ML-r²SCAN+rVV10 predicts that Pm-3n Nb3Sn(111) on P63/mmc MoSe2(0001) has a shortest distance across the interface of 2.6 Å.
ML-r²SCAN+rVV10 predicts that ZnCN$_2$(110) covered by NaHoS$_2$(10$\bar{1}$4) has a shortest distance across the interface of 2.3 Å.
ML-r²SCAN+rVV10 gives AlInP$_2$(112) [zincblende (110)] covered by LaMg(100) a shortest distance across the interface of 2.8 Å.
ML-r²SCAN+rVV10 gives Cu$_3$Sn(021) covered by monoclinic HfO$_2$(10$\bar{1}$) a shortest distance across the interface of 2.0 Å.